Values estimated by a neural network for known or invented materials (not first-principles results)

compound	symmetry	functional	longitudinal sound speed [km/s]
NbScO3	Pca21, no. 29	ML-r2SCAN	7.69
AlRh3Ti2	R-3m, no. 166	ML-r2SCAN	6.02
RuFeTiSi	F-43m, no. 216	ML-r2SCAN	7.63
Ba6Sr2Ca3	C2/m	ML-r2SCAN	2.46
Hf3Ni2S8	C2/m, no. 12	ML-r2SCAN	4.17
Sr6Y4As10Pd25	P4/mmm	ML-r2SCAN	4.32
AuCa6Sr2	Fm-3m, no. 225	ML-r2SCAN	3.31
Mg2Ti5Sn8IrOs	Cmmm	ML-r2SCAN	4.51
Mn3Pd4Ce2Ge	P4mm, no. 99	ML-r2SCAN	4.02
SnMg2GeAs4	I-4, no. 82	ML-r2SCAN+rVV10	4.65
Cr26Mn13La2Sr4	P-6m2, no. 187	ML-r2SCAN	4.20
VK2F5	Immm, no. 71	ML-r2SCAN+U	4.75
Mn2CoIn	F-43m	ML-r2SCAN	4.78
Sn3PdAl2	Cm, no. 8	ML-r2SCAN	3.81
Ir32CuFe7Zn8V16	Cmm2, no. 35	ML-r2SCAN	5.17
AlY3Se2	Immm, no. 71	ML-r2SCAN	5.06